Please note that all values here are machine-learned estimates of the indicated method's results, not actual calculations or measurements. Some random noise has been added.

The short answer is that the estimated HSE06 pair stabilization energy (energy saved by combining two neutral defects into a neutral complex) for interstitial Na and interstitial Fe in adjacent positions in the 3C-SiC lattice is about 2.1 eV.
In the case of the 1NN complex of a single Pd interstitial with Pt occupying one Hf site in HfSiO4 (I41/amd), the binding energy (energy released when two neutral defects form a neutral pair) from estimated HSE06 is about 6.5 eV.
Entry for the first-neighbour pair formed by As on the S sublattice and a single In atom replacing W in bulk 2H-WS2: estimated HSE06 binding energy (neutral pair relative to its separate neutral parts, positive if bound) = about 0.3 eV.
In the estimated r2SCAN description of a film of Ta(110) on wurtzite-type AlN(11-20) with O at a coverage of 1/4 ML at the interface (remark: not checked against measurements), the film-substrate work of separation (including relaxation, with the impurity remaining on the surface where it is more stable) is 1.78 J/m².
The segregation energy (best interface site versus semiconductor bulk, negative values favour pile-up) for Nb at an interstitial site at the interface of Si(111) with an overlayer of V3Ge (relaxed from COD 1538974) (remark: an idealized interface), according to estimated r2SCAN, is -3.3 eV.
The estimated r2SCAN result for the relaxed separation work (lower of the values for leaving the impurity on the film or on the substrate) of Ta(110) bonded to MoSi2(001) (molybdenum disilicide structure) with N at a dose of 1.2e15 cm^-2 in between (remark: not checked against measurements) is 1.21 J/m².
The short answer is that the estimated r2SCAN segregation energy (final minus initial energy as the dopant leaves the semiconductor interior for the best interface site) for a single Sn atom replacing Si at the boundary between Si(111) and a film of CuGa2 (remark: an idealized interface) is -0.6 eV.
The estimated HSE06 number for the association energy (energy released on pairing, with all species neutral) of a pair of adjacent defects in zinc-blende ZnSe comprising As at a site normally held by Se and substitutional Fe on the Zn site is about 2.8 eV.
The estimated r2SCAN data give the dopant segregation energy for a substitutional B atom at the interface that Si(001) forms with Ti2Cu3 (remark: an idealized interface) as about -2.18 eV.
The entry for the nearest-neighbour configuration of an extra Hf atom between lattice sites and Bi at a site normally held by Ge in SiGe, ordered as zinc blende (the real alloy is random) records the estimated HSE06 binding energy (energy released when two neutral defects form a neutral pair) as 0.22 eV.
Property: relaxed separation energy per unit area; system: the Zn(0001)/HfSi(111) (FeB structure) interface after the addition of 9.3 atoms of B per square nanometre (remark: this method has passed no lab check, and failed one on pairs that react); estimated r2SCAN+rVV10 value: about 1.7 J/m2.
The value we adopt for the estimated r2SCAN interfacial work of separation of a film of Ba(110) on calcium hexaboride-type LaB6(111) with C at a coverage of 0.38 ML at the interface (remark: not checked against measurements) is 1.4 J/m2.
The work of separation after relaxation for Mo(110) on TaN-ended Ta2N(10-11) (ε-Fe2N structure) with 1.3e15 Cl atoms per square centimetre where the two meet (remark: not checked against measurements), according to estimated r2SCAN, is 2.1 J/m².
Our estimated HSE06 estimate of the binding energy (neutral pair relative to its separate neutral parts, positive if bound) for substitutional Nb on the Ge site adjacent to W substituting for Ge in SiGe, ordered as zinc blende (the real alloy is random) is 1.26 eV.
The estimated HSE06 prediction for the binding energy (neutral pair relative to its separate neutral parts, positive if bound) of C containing the Be_C substitutional defect and an extra Al atom between lattice sites as nearest neighbours is about 7.73 eV.
Estimated relaxed adhesion energy (work per area to split the interface, minimized over which surface keeps the impurity) for W(110) in contact with Ti2N(111) (anti-rutile structure) across an interface containing O at 5.2 atoms per nm² (remark: this method has passed no lab check, and failed one on pairs that react) (estimated r2SCAN+rVV10): 1.8 J/m2.
In this work, the binding energy (drop in energy from two distant neutral defects to one neutral pair) for Ge with the Ti_Ge substitutional defect sitting right next to a single S interstitial at the estimated HSE06 level is about 1.44 eV.
